Learned estimates of DFT results for known or invented materials (not simulated directly).

With ML-r2SCAN, we obtain for Bi2OsO6 (bismuth osmium oxide) (P-1) a bulk elastic modulus of 81 GPa. Calculations on Ba6OSe2F6 (P-31m) with ML-r2SCAN yield a bulk elastic modulus of 49.3 GPa.